non-crystalline CoW (atomic ratio Co:W = 83:17) by ML-r2SCAN (remark: a learned potential made the glass) → formation energy 0.21 eV/atom
glassy Bi$_{30.4}$Al$_{9.6}$O$_{60}$ by ML-r2SCAN+rVV10 (remark: a learned potential made the glass) → formation energy -1.74 eV/atom
glassy TaSiC (atomic ratio Ta:Si:C = 13:50:37, 2.263 g/cc) by ML-r2SCAN+rVV10 (remark: a learned potential made the glass) → formation energy 0.19 eV/atom
amorphous B52Ba48 oxynitride with 39% N by ML-r2SCAN+rVV10 (remark: a learned potential made the glass) → formation energy -2.25 eV/atom
glassy GaTeS (atomic ratio Ga:Te:S = 18:20:62) by ML-r2SCAN+rVV10 (remark: a learned potential made the glass) → formation energy -0.23 eV/atom
glassy Si$_{15.5}$Sn$_{9.2}$Zn$_{9.2}$Ga$_{3}$O$_{63.1}$ by ML-r2SCAN+rVV10 (remark: a learned potential made the glass) → formation energy -2.26 eV/atom
amorphous Se54Ba46 oxide by ML-r2SCAN+rVV10 (remark: a learned potential made the glass) → formation energy -2.02 eV/atom
glassy Ti$_{17.3}$Lu$_{10.2}$Ta$_{6.5}$O$_{66}$ by ML-r2SCAN+rVV10 (remark: a learned potential made the glass) → formation energy -3.40 eV/atom
glassy Te$_{21}$Hf$_{12.3}$O$_{66.7}$ by ML-r2SCAN+rVV10 (remark: a learned potential made the glass) → formation energy -2.04 eV/atom
amorphous Si65Co20Zr15 oxide by ML-r2SCAN+rVV10 (remark: a learned potential made the glass) → formation energy -2.91 eV/atom
amorphous Zn84Ge16 oxide by ML-r2SCAN+rVV10 (remark: a learned potential made the glass) → formation energy -1.60 eV/atom
glassy GeAsTe (atomic ratio Ge:As:Te = 24:17:59) by ML-r2SCAN+rVV10 (remark: a learned potential made the glass) → formation energy 0.08 eV/atom
glassy GeSiSbTe (atomic ratio Ge:Si:Sb:Te = 31:27:19:23) by ML-r2SCAN+rVV10 (remark: a learned potential made the glass) → formation energy 0.13 eV/atom
amorphous Si54Ge15Te31 by ML-r2SCAN+rVV10 (remark: a learned potential made the glass) → formation energy 0.13 eV/atom
non-crystalline CoFeNbY (atomic ratio Co:Fe:Nb:Y = 39:31:22:8) by ML-r2SCAN (remark: a learned potential made the glass) → formation energy 0.09 eV/atom
amorphous Si79Hf21 oxide by ML-r2SCAN+rVV10 (remark: a learned potential made the glass) → formation energy -3.09 eV/atom